A fitted model's guesses for possibly hypothetical materials (not first-principles results):

According to ML-DFT (r2SCAN), Al4MnRh5 (101) (P4/mmm, #123) has a surface energy per unit area of 2.44 J m⁻².

At the ML-HSE06+SOC level, the CdSe/In0.5Al0.5As0.625Sb0.375 interface, (001) orientation, at the in-plane lattice constant of GaSb (remark: this method failed a lab check) shows a conduction band lineup (In0.5Al0.5As0.625Sb0.375 measured from CdSe) of 0.57 eV.

At the ML-r2SCAN+rVV10 level, CaSn3S4 (Cm) shows an average LTC at 300 K excluding isotope scattering, from r2SCAN Boltzmann transport calculations of 1.35 W m⁻¹ K⁻¹.

According to ML-DFT (r2SCAN), Fe3Sc4 (Cm, #8) has a formation enthalpy of -0.01 eV atom⁻¹.

According to ML-r2SCAN+rVV10 with HSE06 band edges, orthorhombic AlGaN2(010) [wurtzite (10-10)] covered by trigonal GeO2(10-10) has a valence band lineup (GeO2 measured from AlGaN2) of -1.54 eV.

At the ML model of a dielectric-dependent hybrid+SOC level, the KTa0.25Sb0.75O3/BaTiO3 interface, (001) orientation, at the in-plane lattice constant of Ba0.5Sr0.5Sn0.25Ge0.75O3 (remark: this method failed a lab check) shows a conduction band lineup (BaTiO3 measured from KTa0.25Sb0.75O3) of 0.61 eV.

According to ML-hybrid DFT (HSE06), AlCl6NaRb2 (Fm-3m, #225) has a predicted band-gap energy of 5.85 eV.

At the ML-DFT (r2SCAN) level, Ba3In5Li5O15Sr2 (P-1, #2) shows a hole effective mass of 3.18 m₀.

According to ML-DFT (r2SCAN), BaGaF5 (I4/m) has a hole effective mass of 9.7 m₀.

At the ML-DFT (r2SCAN) level, AgHfF6 (Fm-3m) (at 300 K) shows a lattice thermal conductivity κ_l in the absence of isotopic disorder of 1.55 W m⁻¹ K⁻¹.

According to ML-DFT (r2SCAN), AgAu15Ni2 (0001) (P-62m, #189) has a surface energy per unit area of 0.93 J m⁻².

At the ML-r2SCAN with HSE06 band edges level, an Y5Sn3/ZnO(10-10) stack (remark: this method failed a lab check) shows a Schottky barrier to the conduction band of -0.25 eV.